Surrogate-model predictions

When P on the O site paired with Ti replacing a Hf atom in m-HfO2 is calculated with ML-predicted HSE06 (remark: shallow levels aren't counted), the CBM-referenced depth of ε(+3/-1) is 3.11 eV.